# Learned estimates of DFT results for known or invented materials (not simulated directly)

With ML-r2SCAN+rVV10, we obtain for the CrSiTe3 homobilayer (remark: this method failed a lab check) a work of separation of 0.274 J/m².

With ML-r2SCAN+rVV10, we obtain for the ICl3 homobilayer (remark: this method failed a lab check) a work of separation of 0.221 J/m².

With ML-r2SCAN+rVV10, we obtain for the Ta2PdTe6 homobilayer (remark: this method failed a lab check) a work of separation of 0.352 J/m².

Calculations on the Bi2SeS2 homobilayer with ML-r2SCAN+rVV10 (remark: this method failed a lab check) yield a work of separation of 0.273 J/m².

Calculations on the Ta2CuSe4 homobilayer with ML-r2SCAN+rVV10 (remark: this method failed a lab check) yield a work of separation of 0.390 J/m².

Calculations on the Mg2Ga2Se5 homobilayer with ML-r2SCAN+rVV10 (remark: this method failed a lab check) yield a work of separation of 0.250 J/m².

Calculations on the AlSe homobilayer with ML-r2SCAN+rVV10 (remark: this method failed a lab check) yield a work of separation of 0.224 J/m².

With ML-r2SCAN+rVV10, we obtain for the MgTl2Te4 homobilayer (remark: this method failed a lab check) a work of separation of 0.286 J/m².

Calculations on the PbSe homobilayer with ML-r2SCAN+rVV10 (remark: this method failed a lab check) yield a work of separation of 0.359 J/m².

With ML-r2SCAN+rVV10, we obtain for the TiTeSe homobilayer (remark: this method failed a lab check) a work of separation of 0.331 J/m².

Calculations on the CrS homobilayer with ML-r2SCAN+rVV10 (remark: this method failed a lab check) yield a work of separation of 0.407 J/m².

Calculations on the TaPd2Te2 homobilayer with ML-r2SCAN+rVV10 (remark: this method failed a lab check) yield a work of separation of 0.374 J/m².

Calculations on the ThTe3 homobilayer with ML-r2SCAN+rVV10 (remark: this method failed a lab check) yield a work of separation of 0.294 J/m².

With ML-r2SCAN+rVV10, we obtain for the NiS2 homobilayer (remark: this method failed a lab check) a work of separation of 0.448 J/m².

With ML-r2SCAN+rVV10, we obtain for the Cu3Se2O6Cl2 homobilayer (remark: this method failed a lab check) a work of separation of 0.270 J/m².

With ML-r2SCAN+rVV10, we obtain for the Au2Se3O10 homobilayer (remark: this method failed a lab check) a work of separation of 0.396 J/m².

Calculations on the ZrTeSe homobilayer with ML-r2SCAN+rVV10 (remark: this method failed a lab check) yield a work of separation of 0.295 J/m².

With ML-r2SCAN+rVV10, we obtain for the CrSe2 homobilayer (remark: this method failed a lab check) a work of separation of 0.441 J/m².

Calculations on the TaMnCl3 homobilayer with ML-r2SCAN+rVV10 (remark: this method failed a lab check) yield a work of separation of 0.231 J/m².

With ML-r2SCAN+rVV10, we obtain for bilayer Td-WS2 (remark: this method failed a lab check) a work of separation of 0.343 J/m².

Calculations on the SnTe homobilayer with ML-r2SCAN+rVV10 (remark: this method failed a lab check) yield a work of separation of 0.387 J/m².

Calculations on bilayer V2Se with ML-r2SCAN+rVV10 (remark: this method failed a lab check) yield a work of separation of 0.489 J/m².

With ML-r2SCAN+rVV10, we obtain for the NbCoTe4 homobilayer (remark: this method failed a lab check) a work of separation of 0.365 J/m².

Calculations on the HfS2 homobilayer with ML-r2SCAN+rVV10 (remark: this method failed a lab check) yield a work of separation of 0.273 J/m².